Approximate values from a learned model for known or invented materials (not first-principles results).

We ran ML-r²SCAN on TiPt$_4$Cu (space group C2/m) and found that its interband imaginary permittivity ε″ at 1.5 eV is 34.